Surrogate-model predictions for materials that may not exist (not first-principles results)

Calculations on Nb3Ag15Ir2N8O12 (Pn-3) with ML-r²SCAN yield a modulus of elasticity in shear of 23.4 GPa.
Calculations on Na3CaFe2(PO4)3 (C2/c) with ML-r2SCAN+U yield a modulus of elasticity in shear of 40.0 GPa.